1. orthorhombic MoO3(100)/cubic SiC2N4(100) heterointerface: ML-r2SCAN+rVV10 with HSE06 band edges valence offset (film less substrate) -1.35 eV
2. rocksaline MgMoN2(0001)/antiperovskite Sr3BiN(110) heterointerface: ML-r2SCAN+rVV10 with HSE06 band edges valence offset (film less substrate) 0.34 eV
3. orthorhombic Zn2SnO4(010) [spinel (110)]/cubic MgAl2O4(110) heterointerface: ML-r2SCAN+rVV10 with HSE06 band edges valence offset (film less substrate) 0.88 eV
4. perovskite CaSnO3(100)/tetragonal ThOSe(001) heterointerface: ML-r2SCAN+rVV10 with HSE06 band edges valence offset (film less substrate) -2.61 eV
5. tetragonal CsAuCl3(112)/zircon-type YVO4(110) heterointerface: ML-r2SCAN+rVV10 with HSE06 band edges valence offset (film less substrate) 1.87 eV
6. P-3m1 SrZn2As2(10-11) on Fm-3m KF(100): ML-r2SCAN+rVV10 with HSE06 band edges valence offset (film less substrate) 6.15 eV
7. trigonal MgCl2(0001)/trigonal La2O3(0001) heterointerface: ML-r2SCAN+rVV10 with HSE06 band edges valence offset (film less substrate) -2.89 eV
8. zircon-type YVO4(100)/tetragonal HfO2(001) heterointerface: ML-r2SCAN+rVV10 with HSE06 band edges valence offset (film less substrate) -0.06 eV
9. tetragonal BiOCl(001)/orthorhombic LaScO3(100) heterointerface, lattice match 4: ML-r2SCAN+rVV10 with HSE06 band edges valence offset (film less substrate) -1.07 eV
10. hexagonal GaN(10-10)/cubic GaP(110) heterointerface: ML-r2SCAN+rVV10 with HSE06 band edges valence offset (film less substrate) -1.23 eV
11. rhombohedral Y6WO12(11-20)/orthorhombic Sb2S3(100) heterointerface: ML-r2SCAN+rVV10 with HSE06 band edges valence offset (film less substrate) -1.03 eV
12. tetragonal HfO2(001)/β-In2S3(001) heterointerface: ML-r2SCAN+rVV10 with HSE06 band edges valence offset (film less substrate) -1.98 eV
13. I-42d MgGeP2(100) on P63/mmc MoSe2(0001): ML-r2SCAN+rVV10 with HSE06 band edges valence offset (film less substrate) -0.03 eV
14. cubic CsH(100)/hexagonal MoTe2(0001) heterointerface, lattice match 2: ML-r2SCAN+rVV10 with HSE06 band edges valence offset (film less substrate) 0.58 eV
15. cubic Na2Se(111)/cubic Mg3NF3(100) heterointerface: ML-r2SCAN+rVV10 with HSE06 band edges valence offset (film less substrate) 0.89 eV
16. cubic GaSb(110)/rhombohedral BaSiF6(10-10) heterointerface: ML-r2SCAN+rVV10 with HSE06 band edges valence offset (film less substrate) 6.06 eV